ML-r2SCAN gives hexagonal Sn3Mn5Hf (space group P6_3/mcm) a states at Fermi level with spin-orbit coupling of 0.60 per eV per atom.